Output of a DFT surrogate (not simulated directly)

Q: What does ML-DFT-r2SCAN give for diamond(100) covered by LuSi?
A: The interface energy E_int is 3.78 J m-2.